Crystal; Space group; System; Method; Remark; Result
C₃H₁₀N₂O₅; Pna2₁; -; ML-r²SCAN+rVV10; -; electron effective mass 8 m_e
LiBiTe2; R-3m; -; ML-r2SCAN; -; hole mass 0.6 m_e
Y4La3S8; I4/mmm; neutral La vacancy, La-rich; ML-r2SCAN; -; formation energy 1.9 eV
a-Al-Sc-Si-La-O (cation ratio Al:Sc:Si:La = 36:32:25:7); -; -; ML-r2SCAN; a learned potential made the glass; formation energy -3.3 eV/atom
ordered AgZnGa₀.₅Al₀.₅Te₁.₅Se₁.₅; P1; -; ML-r2SCAN; -; bulk modulus 52 GPa
AlRh on amorphous SiO2; -; -; ML-r2SCAN; "a learned potential made the glass; this method failed a lab check"; effective work function 4.2 eV
MgZnSeS; R3m; Fe on Mg's site, in the growth that favours it most; ML-r²SCAN with HSE06 band edges; further charges may be stable; formation energy with Fermi level in mid gap 0.2 eV
Pb (111) bonded to Sr-terminated SrZrO₃ (101); -; -; ML-r²SCAN+rVV10 with HSE06 band edges; -; electron barrier 2.2 eV
a-Si-Al-La-B-O (cation ratio Si:Al:La:B = 59:21:14:6); -; -; ML-r2SCAN; a learned potential made the glass; static dielectric constant 6.9
tin dioxide; P4₂/mnm; O-site F, in the growth that favours it most; ML-r²SCAN with HSE06 band edges; further charges may be stable; formation energy with Fermi level in mid gap -1.1 eV
bilayer Ni2Tl2Se5; -; -; ML-r²SCAN+rVV10; this method failed a lab check; work of separation 0.41 J/m²
Pt₅SiBi; P4/mmm; -; ML-PBEsol; -; shear modulus 43 GPa
YAlTe₃; Pnma; -; ML-r²SCAN+rVV10; -; electron effective mass 0.7 m_e
CuNiSn₂O₆; P-1; -; ML-r2SCAN; -; bulk modulus 150 GPa
crystalline NbNi on amorphous HfSiO4; -; -; ML-r2SCAN; a learned potential made the glass; unrelaxed work of separation 2.2 J/m²
Ir (111) bonded to KBr (001); -; -; ML-r²SCAN+rVV10 with HSE06 band edges; -; electron barrier 3.0 eV
NaNbO3/SrHf0.5Sn0.5O3 on CaTiO3(001); -; -; an ML model of a dielectric-dependent hybrid + spin-orbit coupling; this method failed a lab check; electron barrier from the first layer into the second 3.1 eV
Ca3BiSb; Pmmn; Sb vacancy, in the growth that favours it most; ML-r²SCAN+rVV10 with HSE06 band edges; further charges may be stable; formation energy with Fermi level in mid gap 1.2 eV
single-layer h-BN contacted by PtTe; -; -; ML-r²SCAN+rVV10; -; unrelaxed work of separation 0.3 J/m²
amorphous As39Ga32Zn21Hf8 oxide; -; -; ML-r2SCAN; a learned potential made the glass; static dielectric constant 11
BaCaS2; Fd-3m; -; ML-r2SCAN; -; electron effective mass 0.5 m_e
β-Al₀.₅In₀.₂₅Ga₁.₂₅O₃/β-Al₀.₅In₀.₅GaO₃ heterojunction on β-In₀.₂₅Ga₁.₇₅O₃(010); -; -; an ML model of a dielectric-dependent hybrid + spin-orbit coupling; this method failed a lab check; hole barrier from the first layer into the second -0.1 eV
trigonal TiSe₂ (0001)/rhombohedral IrF₃ (01-12); -; -; ML-r²SCAN+rVV10 with HSE06 band edges; this method failed a lab check; electron barrier 2.0 eV
Ca₃Mg₂V₂Fe₃As₃O₁₉; P-1; -; ML-r²SCAN+U; -; predicted band gap 1.2 eV
LiNaMgCl₄; Imma; -; ML-HSE06; -; predicted band gap 6.6 eV
PuTh₃Sc₂IrO₁₃; P-1; -; ML-r²SCAN+U; -; predicted band gap 0.6 eV
Ca₂Sc₂O₅; P-1; -; ML-r2SCAN; -; mean linear thermal expansion at 300 K 10 ppm/K
RbMnTeP₂O₉; Pm; -; ML-HSE06; -; predicted band gap 2.5 eV
Th₃W₄B₃(001); P4/nmm; -; an ML model of the study of adsorption in HSE06+D4 (starting from r²SCAN's structures); -; adsorption energy of CO by HSE06+D4 -2.9 eV
RbCrP₂Se₅S₂; C2; -; ML-r²SCAN+rVV10; -; predicted band gap 1.8 eV
Mg4TeSe3; P-43m; (211) surface, from the bulk band edges; ML-HSE06; -; ionization potential 6.8 eV
chalcopyrite CaGeN₂ (110)/rhombohedral La₄Ti₃O₁₂ (10-14) heterojunction; -; -; ML-r²SCAN+rVV10 with HSE06 band edges; -; valence offset (film less substrate) 1.8 eV